Neural-network predictions for possibly hypothetical materials (not first-principles results):

ML-r²SCAN+rVV10 with HSE06 band edges run on Fm-3m NaBr(100)/I41/a SrAu2O4(100) stack finished: ΔE_v (NaBr relative to SrAu2O4) = -0.67 eV
ML-r²SCAN+rVV10 run on tetragonal K4HgBr6 [P4/mnc] finished: hole effective mass m_h* = 2.35 mₑ